Every entry in this file is a machine-learned estimate of what the listed functional would return, not a calculated or measured result. Some random noise has been added.

The value we adopt for the estimated HSE06 association energy (energy released on pairing, with all species neutral) of the nearest-neighbour configuration of substitutional Ti on the Ge site and one Mn atom in an interstitial position in germanium is about 2.6 eV.
Estimated HSE06 complex binding energy (sum of the two neutral formation energies minus that of the neutral pair) for interstitial Co adjacent to a single Na atom replacing Si in SiGe: 2.1 eV.
Checked the estimated HSE06 capture energy (drop in energy on adding one neutral interstitial to the neutral cluster) for the defect in silicon made by adding F at an interstitial site to the As3V cluster and got about 2.6 eV.
For reference, the estimated HSE06 binding energy (neutral pair relative to its separate neutral parts, positive if bound) for vanadium on the Si sublattice with Sn on a host lattice site as its nearest neighbour in silicon is about 0.7 eV.
Within the estimated HSE06 approximation, the attachment energy (one extra neutral interstitial joining a neutral cluster, positive if bound) for a vacancy whose nearest neighbours include four Sn in silicon after capturing the Pd_i defect takes the value 1.6 eV.
In this work, the binding energy (separated minus paired, all defects neutral) for a complex of a substitutional Bi atom and Sr on a host lattice site at nearest-neighbour separation in Si (Fd-3m) at the estimated HSE06 level is 1.74 eV.
Q: What is the estimated HSE06 neutral-pair binding energy for an interstitial Ni atom next to substitutional W in germanium? A: about 1.3 eV.
